At the ML-r2SCAN+rVV10 with HSE06 band edges level, YF3 (010) on ScPtSb (110), fit 2 shows a valence band offset ΔE_v (positive if lower in ScPtSb) of -7.10 eV.